- Ba3SnO5 (P4/ncc), at 300 K: ML-r²SCAN median lifetime (heat carriers) 3.52 ps
- In₁₅Cu₃Sn₂Se₁₃S₁₅ (P4̄2m), T = 300 K: ML-r²SCAN+rVV10 median lifetime (heat carriers) 30.6 ps
- LiYMo₂O₈ (P2/c), T = 300 K: ML-r²SCAN median lifetime (heat carriers) 1.17 ps
- P₂SeSO (P1̄), T = 300 K: ML-r²SCAN+rVV10 median lifetime (heat carriers) 7.1 ps
- CaGa2O4 (I41/a), at 300 K: ML-r²SCAN median lifetime (heat carriers) 11.0 ps
- CsErS₂ (R3̄m), T = 300 K: ML-r²SCAN+rVV10 median lifetime (heat carriers) 13.7 ps
- CoCdRhF₆ (Cm), T = 300 K: ML-r²SCAN median lifetime (heat carriers) 6.0 ps
- Ti₃Mn₄AgO₁₄ (Imma), T = 300 K: ML-r²SCAN+U median lifetime (heat carriers) 3.49 ps
- RaAlB₃O₇ (Cmme), T = 300 K: ML-r²SCAN median lifetime (heat carriers) 18.1 ps
- PbUF₆ (Fm3̄m), T = 300 K: ML-r²SCAN median lifetime (heat carriers) 1.74 ps
- MgPbZn2Se4 (I-42m), at 300 K: ML-r²SCAN+rVV10 median lifetime (heat carriers) 4.8 ps
- C₁₆H₁₀ (P2₁/c), T = 300 K: ML-r²SCAN median lifetime (heat carriers) 6.5 ps
- C₁₄H₂₆N₂O₁₀ (P1), T = 300 K: ML-r²SCAN median lifetime (heat carriers) 3.42 ps
- Mg3NiO4 (Cm), at 300 K: ML-r²SCAN+U median lifetime (heat carriers) 15.0 ps
- Ba₃MgTa₂O₉ (P3̄m1), T = 300 K: ML-r²SCAN median lifetime (heat carriers) 11.1 ps
- TlNbO₄ (P2/c), T = 300 K: ML-r²SCAN median lifetime (heat carriers) 8.3 ps